Surrogate-model predictions

- hexagonal La(0001)/NiSi<sub>2</sub>(110): ML-estimated r2SCAN+rVV10 work of separation 2.74 J/m2
- P21/m TiS3(001) on P21/c HfO2(10-1): ML-estimated r2SCAN+rVV10 work of separation 0.5 J/m2
- film of Rh(111) on Ta<sub>2</sub>C(0001): ML-estimated r2SCAN+rVV10 (remark: this method has passed no lab check, and failed one on pairs that react) work of separation 6.36 J/m2
- Ti<sub>2</sub>GaN(0001)/CuSe<sub>2</sub>(101): ML-estimated r2SCAN+rVV10 work of separation 4.38 J/m2
- I41/amd Sn(100) on I-43d Y2C3(110): ML-estimated r2SCAN+rVV10 work of separation 1.84 J/m2
- NbRh<sub>3</sub>(110)/BaSnO<sub>3</sub>(100): ML-estimated r2SCAN+rVV10 (remark: this method failed a lab check: work of separation) work of separation 2.53 J/m2
- Fm-3m Co2MnSi(211) on Fm-3m Pt(100): ML-estimated r2SCAN+rVV10 work of separation 4.62 J/m2
- P42/mnm RuO2(110) on Pm-3m K3OI(110): ML-estimated r2SCAN+rVV10 (remark: this method failed a lab check: work of separation) work of separation 0.7 J/m2
- P42/m PdS(110) on Pnma BaH2(011): ML-estimated r2SCAN+rVV10 work of separation 1.59 J/m2
- ScGe(010)/SrMoO<sub>4</sub>(001): ML-estimated r2SCAN+rVV10 (remark: this method failed a lab check: work of separation) work of separation 1.41 J/m2
- Zr<sub>2</sub>Si(001)/NaErS<sub>2</sub>(0001): ML-estimated r2SCAN+rVV10 (remark: this method failed a lab check: work of separation) work of separation 1.3 J/m2
- SrNb<sub>4</sub>O<sub>6</sub>(001)/YGe<sub>3</sub>(001): ML-estimated r2SCAN+rVV10 work of separation 1.24 J/m2
- Fm-3m Ir2P(111) on C2/c BiVO4(11-1): ML-estimated r2SCAN+rVV10 (remark: this method failed a lab check: work of separation) work of separation 1.04 J/m2
- Nb<sub>3</sub>Au(100)/Er<sub>2</sub>O<sub>2</sub>Se(01-11): ML-estimated r2SCAN+rVV10 (remark: this method failed a lab check: work of separation) work of separation 1.77 J/m2
- Nb<sub>3</sub>Pt(110)/BaI<sub>2</sub>(100): ML-estimated r2SCAN+rVV10 (remark: this method failed a lab check: work of separation) work of separation 0.94 J/m2
- Sb<sub>2</sub>Te(0001)/Bi<sub>4</sub>Te<sub>3</sub>(10-14): ML-estimated r2SCAN+rVV10 (remark: this method failed a lab check: work of separation) work of separation 0.4 J/m2